Estimated by a model fitted to DFT

Calculations on a nearest-neighbor pair of a Li interstitial and an extra, interstitial Li atom in zinc-blende SiGe (an ordered alloy) with estimated HSE06 (remark: shallow levels aren't counted) yield a CBM-referenced depth of ε(+2/0) of 0.17 eV.

Calculations on the nearest-neighbour configuration of an interstitial Li atom and the Y_Hf substitutional defect in monoclinic HfO2 [P21/c] with ML-estimated HSE06 (remark: shallow levels aren't counted) yield a ε(0/-1) referenced to the valence band edge of 5.58 eV.

Calculations on a P_Si substitution next to sulfur replacing an oxygen atom in α-quartz SiO2 with ML-HSE06 yield an energy gain upon P_Si(+1) + S_O(0) → P_Si–S_O(+1) of 0.24 eV.

Calculations on Nb on In's site next to W on Zn's site in crystalline InGaZnO4, with Ga and Zn ordered in rows with ML-predicted HSE06 (remark: shallow levels aren't counted) yield a transition level above valence band (+6/+5) of 1.33 eV.